Machine-learning estimates, not calculations

With ML-predicted r2SCAN+rVV10, we obtain for Pnma LaBO3(101) on P42/nmc HfO2(001) a W_sep of 1.7 J m-2.
Calculations on LaCuO3(11-20)/Hf5Ge3(10-10) with ML-predicted r2SCAN+rVV10 yield a W_sep of 6.4 J m-2.
With ML-predicted r2SCAN+rVV10, we obtain for Co2B(110)/La2O2Te(101) (remark: this method failed a lab check: work of separation) a W_sep of 1.4 J m-2.
Calculations on Ru4Si3(001)/MgO(100) with ML-predicted r2SCAN+rVV10 (remark: this method failed a lab check: work of separation) yield a W_sep of 0.9 J m-2.
With ML-predicted r2SCAN+rVV10, we obtain for ZrAl3(001)/TiO(20-1) a W_sep of 2.2 J m-2.
Calculations on Ta2Ni(110)/AgInS2(110) with ML-predicted r2SCAN+rVV10 (remark: this method failed a lab check: work of separation) yield a W_sep of 3 J m-2.
With ML-predicted r2SCAN+rVV10, we obtain for TmTl(110)/V6Si5(011) a W_sep of 2.5 J m-2.
Calculations on In4Te3(010)/KCl(100) with ML-predicted r2SCAN+rVV10 yield a W_sep of 0.2 J m-2.
With ML-predicted r2SCAN+rVV10, we obtain for NbSe2(0001)/Sr3As4(010) (remark: this method failed a lab check: work of separation) a W_sep of 0.8 J m-2.
Calculations on V3Sn(111)/NdZn(100) with ML-predicted r2SCAN+rVV10 yield a W_sep of 3.1 J m-2.
With ML-predicted r2SCAN+rVV10, we obtain for Na(110)/PtCoO2(11−20) (remark: this method has passed no lab check, and failed one on pairs that react) a W_sep of 1.6 J m-2.
Calculations on CoB(210)/MnPt(001) with ML-predicted r2SCAN+rVV10 yield a W_sep of 4.2 J m-2.